| formula | symmetry | case | theory | result |
|---|---|---|---|---|
| Pd₈SnSb₂ | C2/m | - | ML-DFT-r2SCAN | crystal binding energy relative to isolated atoms 4.20 eV atom⁻¹ |
| CuAg₆Bi₁₈Pt₂ | P1 | - | ML-DFT-r2SCAN | P-wave velocity V_P 2.67 km s⁻¹ |
| platinum (100) on Ba₂ZrO₄ (001), coincidence cell 2 | - | - | ML-r2SCAN+rVV10 | interface dipole 3.85 eV |
| P₂WS₉ | P4̄2₁m | neutral tungsten vacancy, tungsten-rich environment | ML-r2SCAN+rVV10 | variation of the total magnetic moment 0.01 μ_B |
| Cr₂NiAuP | P4/mmm | - | ML-DFT-r2SCAN | interband imaginary permittivity ε″ at 3 eV 13.3 |
| Al₃TiTa₆N₁₂ | P312 | - | ML-DFT-r2SCAN | elastic modulus (E) 455 GPa |
| SrGa₂O₄ | P2₁/c | 300 K | ML-DFT-r2SCAN | percent of lattice heat conduction due to interband phonon tunneling 33.2 |
| YGe₁₁CN₁₇ | P6₃mc | - | ML-DFT-r2SCAN | longitudinal piezoelectric e constant maximised over direction 0.35 C/m² |
| ordered AgHg₂CdAlTe₀.₅Se₄.₅ | C2 | neutral silver vacancy | ML-r2SCAN+rVV10 | change in net magnetic moment per vacancy 0.001 μ_B |
| K₂Sn₃I₈ | C2/m | - | ML-r2SCAN+rVV10 | predicted direct band gap 2.52 eV |
| Pd₉CuGa₂ | P4/mmm | - | ML-DFT-r2SCAN | minimum plasma frequency 3.81 eV |
| EuMg | C2/m | - | ML-DFT-r2SCAN | P-wave velocity V_P 3.00 km s⁻¹ |
| C20H22Br2N2O2 | P-1 | - | ML-r2SCAN+rVV10 | E_CB2 − E_CB1 0.22 eV |
| hafnium oxide (001) [Pbca] on scandium oxide (110) | - | - | ML-r2SCAN+rVV10 | minimum atom–atom distance between film and substrate 1.99 Å |
| Sc₃AuGa₂ | P3̄m1 | - | ML-DFT-r2SCAN | product of bulk resistivity and mean free path (ρ_0λ) along the optimal axis 19.1 ×10⁻¹⁶ Ω m² |
| MgNb₄Se₈ | C2/m | - | ML-DFT-r2SCAN | V/N 22.0 A^3/atom |